Surrogate-model predictions

hafnium diboride (11-20) (P6/mmm) deposited on BaMg2P2(10-11) (P-3m1) | estimated r2SCAN+rVV10 (remark: this method failed a lab check: work of separation) | work of separation: 1.52 J/m²
BaPdS2(110) (Cmcm) deposited on strontium hydride (001) (Pnma) | estimated r2SCAN+rVV10 | work of separation: 0.88 J/m²
Hf2Ge(112) (I4/mcm) deposited on TmTl(111) (Pm-3m) | estimated r2SCAN+rVV10 | work of separation: 2.95 J/m²
Fm-3m Cu(111) on I-42d AgInSe2(101) | estimated r2SCAN+rVV10 (remark: this method failed a lab check: work of separation) | work of separation: 1.46 J/m²
palladium(111) (Fm-3m) deposited on manganese telluride (10-12) (P63/mmc) | estimated r2SCAN+rVV10 (remark: this method failed a lab check: work of separation) | work of separation: 2.19 J/m²
titanium aluminide (101)/silica(100) (rutile type) | estimated r2SCAN+rVV10 (remark: this method failed a lab check: a work of adhesion's change between two substrates) | work of separation: 0.83 J/m²
Nb2B3(111) (Cmcm) deposited on aluminum(110) (Fm-3m) | estimated r2SCAN+rVV10 | work of separation: 2.75 J/m²
scandium monogermanide (111) (Cmcm) deposited on silver indium sulfide (101) (I-42d) | estimated r2SCAN+rVV10 (remark: this method failed a lab check: work of separation) | work of separation: 1.07 J/m²
Pnnm RuSb2(101) on Fm-3m PbS(100) | estimated r2SCAN+rVV10 | work of separation: 0.9 J/m²
SRO(010) (Pnma) deposited on sodium oxide (110) (Fm-3m) | estimated r2SCAN+rVV10 (remark: this method failed a lab check: work of separation) | work of separation: 1.78 J/m²
Nb3B4(001) (Immm) deposited on tantalum oxynitride (100) (P21/c) | estimated r2SCAN+rVV10 (remark: this method failed a lab check: work of separation) | work of separation: 2.72 J/m²
titanium ditelluride (0001) (P-3m1) deposited on arsenic trisulfide (010) (P21/c) | estimated r2SCAN+rVV10 (remark: this method failed a lab check: work of separation) | work of separation: 0.23 J/m²
platinum monogermanide (011) (Pnma) deposited on LaPd3(111) (Pm-3m) | estimated r2SCAN+rVV10 | work of separation: 2.42 J/m²
Ba3TiS5(001) (I4/mcm) deposited on rubidium azide (001) (I4/mcm) | estimated r2SCAN+rVV10 | work of separation: 0.72 J/m²
I4/mmm In(101) on Pnma SrNbO3(010) | estimated r2SCAN+rVV10 | work of separation: 1.15 J/m²
Nb2AlC(0001) (P63/mmc) deposited on magnesium chloride (0001) (P-3m1) | estimated r2SCAN+rVV10 (remark: this method failed a lab check: work of separation) | work of separation: 0.27 J/m²
ScPt3(111) (Pm-3m) deposited on lead(110) (Fm-3m) | estimated r2SCAN+rVV10 | work of separation: 2.28 J/m²
Fe(110) on ReB2(10−10) (rhenium diboride structure) | estimated r2SCAN+rVV10 (remark: this method has passed no lab check, and failed one on pairs that react) | work of separation: 5.05 J/m²
Mo3Al2C(100) (P4132) deposited on strontium selenide (100) (Fm-3m) | estimated r2SCAN+rVV10 (remark: this method failed a lab check: work of separation) | work of separation: 1.08 J/m²
TiGa3(001) (I4/mmm) deposited on lanthanum monoselenide (100) (Fm-3m) | estimated r2SCAN+rVV10 | work of separation: 1.5 J/m²
ScRh3(100) (Pm-3m) deposited on lithium hydride (100) (Fm-3m) | estimated r2SCAN+rVV10 (remark: this method failed a lab check: work of separation) | work of separation: 2.77 J/m²
niobium nitride (10-11) (P-6m2) deposited on iridium triarsenide (100) (Im-3) | estimated r2SCAN+rVV10 (remark: this method failed a lab check: work of separation) | work of separation: 2.69 J/m²
Fd-3m ZnGa2O4(100) on Pm-3m CsBr(110) | estimated r2SCAN+rVV10 | work of separation: 0.67 J/m²
discandium carbide (01-11) (P-3m1) deposited on lead(100) (Fm-3m) | estimated r2SCAN+rVV10 | work of separation: 1.45 J/m²